Neural-network predictions for known or invented materials:

Q: What does ML-r2SCAN give for Ag11Zn2NbTi2Ac [Pmm2, No. 25]?
A: The interband ε2 (1.5 eV) is 27.9.

Task: estimate the ML-r2SCAN result for LaSrSb4 [F-43m, No. 216].
Answer: interband ε2 (1.5 eV) 14.4

Task: estimate the ML-r2SCAN result for Mg3Pt3Sn [Cmmm].
Answer: interband ε2 (1.5 eV) 17.1

Task: estimate the ML-r2SCAN result for Mg4Nb5 [P6_3/mcm, No. 193].
Answer: interband ε2 (1.5 eV) 29.9